Calculated results with some random noise added

Task: estimate the approximate HSE06 result for a complex of Sr on the Hf sublattice and a single O vacancy at nearest-neighbour separation in HfO2 (Pca21).
Answer: charge-neutral pair binding energy 7.4 eV